Estimated by a model fitted to DFT

{"formula": "4H-SiC", "sg": "P63mc", "case": "Fe on Si's site next to P on Si's site", "xc": "ML-predicted HSE", "remark": "shallow levels aren't counted", "transition level above valence band (0/-1) [eV]": 2.66}
{"formula": "alpha-quartz silicon dioxide", "sg": "P3221, no. 154", "case": "complex of Se on the O site and a F interstitial defect (Se_O–F_i)", "xc": "estimated HSE", "remark": "shallow levels aren't counted", "transition level above valence band (0/-1) [eV]": 3.44}